formula & space group & method & universal elastic anisotropy (A$_{U}$) \\
\hline
LaYGa & Pnma, #62 & ML-r2SCAN & 0.9 \\
Ta$_{2}$Ir$_{8}$Si & P4/mmm, #123 & ML-r2SCAN & 0.24 \\
Mg11Co2Cu11Ag2 & P-3m1 & ML-r2SCAN & 2.0 \\
Zr$_{2}$Rh$_{2}$Ge & C2/c, #15 & ML-r2SCAN & 1.2 \\
Sr$_{3}$TbP$_{12}$Ir$_{16}$ & Ibca, #73 & ML-r2SCAN & 0.25 \\
Sn$_{4}$BPdRh$_{2}$ & P2/m, #10 & ML-r2SCAN & 0.9 \\
K$_{2}$Zr$_{3}$OF$_{12}$ & R-3m, #166 & ML-r2SCAN & 0.7 \\
LiSc$_{2}$Ag$_{3}$ & P4/mmm, #123 & ML-r2SCAN & 1.5 \\
Zr$_{3}$Ge$_{2}$ & P4/mbm, #127 & ML-r2SCAN & 0.20 \\
CaMn$_{3}$Ir$_{4}$O$_{12}$ & Im-3, #204 & ML-r2SCAN & 0.4 \\
Ti6Si2P & P-62m & ML-r2SCAN & 0.17 \\
Y3Mg7Rh & P63/mmc & ML-r2SCAN & 0.4 \\